crystal, space group, functional, high-frequency dielectric constant ε∞ (r2SCAN)
CaNa2S2, P-3m1, ML-r²SCAN, 3.77